Estimated by a model fitted to DFT

| Crystal | Functional | Remark | Result |
|---|---|---|---|
| MoB (001) on cubic CuI (100) | surrogate r2SCAN+rVV10 | this method failed a lab check: work of separation | work per unit area to separate the interface into two free surfaces 1.04 J m⁻² |
| Re (101̄1) on Cu₂O (111) | surrogate r2SCAN+rVV10 | this method failed a lab check: work of separation | work per unit area to separate the interface into two free surfaces 3.11 J m⁻² |
| hexagonal C (0001) on PtSe₂ (0001) | surrogate r2SCAN+rVV10 | - | work per unit area to separate the interface into two free surfaces 0.34 J m⁻² |
| LaCu₂ (101̄1) on Au (111) | surrogate r2SCAN+rVV10 | - | work per unit area to separate the interface into two free surfaces 2.55 J m⁻² |
| Nb(110) on Ti5Si3(10−10) (Mn5Si3 structure) | surrogate r2SCAN+rVV10 | this method has passed no lab check, and failed one on pairs that react | reversible work per unit area to separate the interface into two free surfaces 4.13 J m⁻² |
| Cu₃Ge (001) on BaNb₄O₆ (001) | surrogate r2SCAN+rVV10 | - | work per unit area to separate the interface into two free surfaces 1.33 J m⁻² |
| P63/mmc Tm(10-11) on P6/mmm ZrB2(10-11) | surrogate r2SCAN+rVV10 | - | work per unit area to separate the interface into two free surfaces 3.21 J m⁻² |
| CaCrO₄ (100) on RbLaO₂ (0001) | surrogate r2SCAN+rVV10 | - | work per unit area to separate the interface into two free surfaces 0.5 J m⁻² |
| I4/mcm Mo2B(101) on Cmcm ScGe(111) | surrogate r2SCAN+rVV10 | - | work per unit area to separate the interface into two free surfaces 3.24 J m⁻² |
| I4/mmm Y2BiO2(001) on P4/nmm CaHI(001) | surrogate r2SCAN+rVV10 | this method failed a lab check: work of separation | work per unit area to separate the interface into two free surfaces 0.73 J m⁻² |
| Fm-3m Rb2S(110) on Fddd Sc2S3(001) | surrogate r2SCAN+rVV10 | - | work per unit area to separate the interface into two free surfaces 0.78 J m⁻² |
| MoP₂ (010) on PbI₂ (0001) | surrogate r2SCAN+rVV10 | this method failed a lab check: work of separation | work per unit area to separate the interface into two free surfaces 0.23 J m⁻² |
| Y₂BiO₂ (001) on ScRh₃ (100) | surrogate r2SCAN+rVV10 | - | work per unit area to separate the interface into two free surfaces 3.45 J m⁻² |
| TbZn (100) on Ge (110) | surrogate r2SCAN+rVV10 | this method failed a lab check: work of separation | work per unit area to separate the interface into two free surfaces 2.61 J m⁻² |
| Ni (100) on cubic CdSe (100) | surrogate r2SCAN+rVV10 | this method failed a lab check: work of separation | work per unit area to separate the interface into two free surfaces 2.19 J m⁻² |
| P63/mmc Ti3SiC2(0001) on Cmcm ScSi(001) | surrogate r2SCAN+rVV10 | - | work per unit area to separate the interface into two free surfaces 3.13 J m⁻² |